Learned estimates of DFT results for materials that may not exist (not first-principles results).

ML-r2SCAN predicts that Na2MgAl2SiO12P2 (space group I4_1/acd, #142) has an estimated E_gap of 6.02 eV.

ML-r2SCAN gives crystalline Ti3YV4 in contact with a-HfO2 (remark: a learned potential made the glass) an unrelaxed W_sep of 4.01 J m⁻².

ML-r²SCAN with HSE06 band edges predicts that interstitial N in GaN (space group P63mc) (remark: further charges may be stable) has a (+1/0) donor level above the valence band of 2.04 eV.

ML-r²SCAN+U gives CdNiSnO(PO4)2 (space group Pnma) a B0 of 112 GPa.

ML-r²SCAN+rVV10 with HSE06 band edges gives Ta2Ni(211) deposited on Nb2O5(100) (remark: this method failed a lab check) an n-type Schottky barrier height of 0.33 eV.

ML-r2SCAN predicts that MgPbAg2S4 (space group I-4, #82) has a r2SCAN electronic dielectric constant of 7.88.

ML-r²SCAN+U predicts that Cr2YCaO5 (space group Pmma, #51) has an estimated E_gap of 0.82 eV.

ML-r2SCAN predicts that GaAu2Pd4 (space group P1, #1) has an unscreened plasma frequency of 4.21 eV.

ML-r²SCAN with hybrid band edges predicts that the a-SmTaO4–GaN interface (remark: a learned potential made the glass; this method failed a lab check; 4f levels left out) has a conduction-band offset ΔEc (SmTaO4 relative to GaN) of 1.61 eV.

ML-r²SCAN+rVV10 with HSE06 band edges predicts that BaNbO3(110) deposited on YCuS2(100) (remark: this method failed a lab check) has an n-type Schottky barrier height of 0.62 eV.

ML-r2SCAN predicts that the Y5C8 (001) surface (space group P2_1/c, #14) has a work function Φ of 3.18 eV.

ML-r²SCAN+rVV10 with HSE06 band edges predicts that Al(100) deposited on TlInTe2(211) (remark: this method failed a lab check) has an n-type Schottky barrier height of 0.22 eV.

ML-r²SCAN+rVV10 gives AlBaSiOx glass (Al:Ba:Si = 59:26:15) (remark: a learned potential made the glass) a Young modulus of 75 GPa.

ML-r2SCAN predicts that MnSi on amorphous ZrO2 (remark: a learned potential made the glass) has an unrelaxed W_sep of 1.39 J m⁻².

ML-HSE06 predicts that V vacancy in Sr2V2O7 (space group C2/c) (remark: further charges may be stable) has a (+1/0) donor level above the valence band of 2.07 eV.

ML-HSE06 gives Na2CoC4 (space group C2/m) an electronic dielectric constant of 4.97.

ML-r²SCAN+rVV10 with HSE06 band edges predicts that Pd(111) on MgF2(101) (rutile structure) has an n-type Schottky barrier height of 3.94 eV.

ML-r2SCAN gives crystalline NbTc on amorphous Al2O3 (remark: a learned potential made the glass; this method failed a lab check) an effective work function of 4.18 eV.

ML-r²SCAN+rVV10 with HSE06 band edges gives F incorporated on the S sublattice (F_S) in BiSiS3 (space group R-3, #148) (remark: further charges may be stable) a (+1/0) donor level above the valence band of 1.38 eV.

ML-r²SCAN+rVV10 with HSE06 band edges predicts that Bi2GeTe4(0001) on a NdSF(001) substrate (remark: 4f levels left out) has a valence-band edge of Bi2GeTe4 above that of NdSF of 1.58 eV.

ML-r2SCAN gives Zn2PbSrF8 (space group I-4, #82) a B0 of 72 GPa.

ML-PBEsol predicts that the Zr4O5N2 (001) surface (space group C2/m, #12) has an E_vac − E_VBM of 6.02 eV.

ML-r²SCAN+rVV10 predicts that La4ZnSe3 (space group I4/mmm) has a formation energy of -1.76 eV/atom.

ML-r²SCAN+rVV10 predicts that a film of SrO(100) on tetragonal PbTiO3(100) (remark: this method failed a lab check) has an interfacial work of separation of 1.61 J m⁻².